Within ML-r2SCAN meta-GGA, the (013) surface plane of Ti7Sn4 in No. 6 is found to have a work function of 4.21 eV. The (0001) surface plane of Sc3SiB4 in No. 187 was studied in ML-r2SCAN meta-GGA, where its work function equals 4.65 eV. The (10-10) surface of KAl3 in P63/mmc was studied in ML-r2SCAN meta-GGA, where its work function equals 2.57 eV. The (0001) surface plane of La2YMg4In3 in No. 164 was studied in ML-r2SCAN+rVV10, where its work function equals 2.81 eV. Within ML-r2SCAN meta-GGA, the (013) surface of HfFeNi in Imma is found to have a work function of 4.05 eV. Within ML-r2SCAN meta-GGA, the (110) surface of Ti2RhIr5 in P4/mmm is found to have a work function of 4.49 eV. The (0001) surface plane of Sc24Mn7Si21Pt3W in No. 166 was studied in ML-r2SCAN meta-GGA, where its work function equals 3.47 eV. Within ML-r2SCAN meta-GGA, the (010) surface plane of Zn2FePd6Rh in No. 62 is found to have a work function of 4.64 eV. The (112) surface plane of ThCuGe in No. 139 was studied in ML-r2SCAN meta-GGA, where its work function equals 3.63 eV. The (100) surface of Ca6Ga2Sn in Immm was studied in ML-r2SCAN meta-GGA, where its work function equals 2.64 eV. The (110) surface plane of PdGe4 in No. 125 was studied in ML-r2SCAN meta-GGA, where its work function equals 4.48 eV. Within ML-r2SCAN meta-GGA, the (10-10) surface plane of NdCuGe in No. 194 is found to have a work function of 2.59 eV.